a-SiO2/a-HfO2 (oxide layer: 50% Gd + 50% Tm) by ML-r2SCAN (remark: a learned potential made the glass; this method failed a lab check; the HfO2 is largely crystalline) => Vth shift -0.345 V
orthorhombic Ta3In4Mo9Se14 (Ama2) by ML-r2SCAN => estimated electronic band gap 0.00 eV
triclinic Cs2TeBrClF4 (P-1) by ML-DD-r2SCANH with spin-orbit coupling => estimated electronic band gap 6.59 eV
monoclinic Ca2GaVO5 (Cm) by ML-r2SCAN+U (remark: without LO-TO splitting) => highest phonon wavenumber at q = 0 (without LO–TO splitting) 749 cm^-1
Au(001) on KCl(110) (rock salt structure) by ML-r2SCAN+rVV10 (remark: this method failed a lab check) => work of separation 0.45 J/m2
Hf2N2Se (P63/mmc), Se vacancy by ML-DD-RSH-CAM (remark: further charges may be stable) => E(+1/0) - E_VBM 1.42 eV
Ta3Ti4Nb7B12 (Cmmm) by ML-r2SCAN => enthalpy of formation -0.83 eV per atom
rhombohedral CaMgBi2Pt12 (R-3m) by ML-r2SCAN => direction-averaged coefficient of linear thermal expansion (CLTE) at 300 K 11.0 ppm/°C
triclinic Ca3In6As2S15 (P-1) by ML-r2SCAN => estimated electronic band gap 1.85 eV
tetragonal BaNi2Ga2 (I4/mmm) by ML-r2SCAN => bulk elastic modulus 55 GPa
Ag(111)/La4Ti3O12(01-12) interface by ML-r2SCAN+rVV10 with HSE06 band edges (remark: this method failed a lab check) => n-type barrier height 1.71 eV
monoclinic HfSn15Bi3Au12 (Cm) by ML-r2SCAN, quasi-harmonic to first order => r²SCAN orientation-averaged coefficient of linear thermal expansion at 300 K 14.3 ppm/°C
cubic BaSc3W4O16 (Im-3m) by ML-r2SCAN => enthalpy of formation -2.84 eV per atom
orthorhombic Rb2PbBr4 (Pbam) by ML-r2SCAN+rVV10 => effective mass of holes 1.83 m₀
ScZn2PN4 (I-42m) by ML-r2SCAN => enthalpy of formation -0.88 eV per atom
monoclinic Li5Np5Tl10Zn12Cu8 (Pm) by ML-r2SCAN => estimated electronic band gap 0.00 eV
K2PdCl6(110) covered by CuAlS2(101) by ML-r2SCAN+rVV10 (remark: this method failed a lab check) => work of separation 0.61 J/m2
single-layer WSSe (S side down) on a TaC(100) electrode by ML-r2SCAN+rVV10 => work of separation without relaxation 0.67 J/m2
orthorhombic Sr5Ga2 (Ibam), (1 0 0)-oriented surface by ML-r2SCAN => work function 2.33 eV
Si-Al-B-O glass (cation ratio Si:Al:B = 75:16:9) by ML-r2SCAN+rVV10 (remark: a learned potential made the glass) => mass density (ρ) 2.24 g/cm3
orthorhombic HfZrAl2 (Amm2), (0 1 0)-oriented surface by ML-r2SCAN => work function 4.13 eV
single-layer SnSe2 on an Al(110) electrode by ML-r2SCAN+rVV10 with HSE06 band edges (remark: this method failed a lab check) => n-type barrier height 0.43 eV
TiNi3 in contact with ZnO(10-10) by ML-r2SCAN with HSE06 band edges (remark: this method failed a lab check) => n-type barrier height -0.16 eV
Si-Ca-B-O glass (cation ratio Si:Ca:B = 47:32:21) by ML-r2SCAN+rVV10 (remark: a learned potential made the glass) => mass density (ρ) 2.56 g/cm3
Ba0.5Pb0.5Zr0.5Ti0.5O3/PbSnO3 heterojunction, coherently strained to (001)-oriented K0.5Ag0.5TaO3 by an ML model of a dielectric-dependent hybrid with spin–orbit coupling (remark: this method failed a lab check) => conduction band offset ΔEc (positive if lower in Ba0.5Pb0.5Zr0.5Ti0.5O3) -0.49 eV
monoclinic InZr2SiN5 (P2/c), point defect H_i by ML-HSE06 (remark: further charges may be stable) => E(+1/0) - E_VBM 2.52 eV
cubic BN(110) covered by As2Te3(001) by ML-r2SCAN+rVV10 (remark: this method failed a lab check) => work of separation 0.29 J/m2
Fm-3m CaF2(111) on F-43m BeSe(110) by ML-r2SCAN+rVV10 with HSE06 band edges => valence band offset ΔEv (positive if lower in BeSe) -5.08 eV
In(101)/LaGaO3(100) (orthorhombic perovskite type) interface by ML-r2SCAN+rVV10 with HSE06 band edges => n-type barrier height 1.69 eV
Ba-doped B2O3 glass (6 cation % Ba) by ML-r2SCAN (remark: a learned potential made the glass) => static relative permittivity 4.50
non-crystalline tin-zinc (61 at.% Sn and 39 at.% Zn) by ML-r2SCAN+rVV10 (remark: a learned potential made the glass) => Young's modulus 46.8 GPa
tetragonal NdPdTe2 (P4/nmm), (0 0 1)-oriented surface by ML-r2SCAN => work function 5.03 eV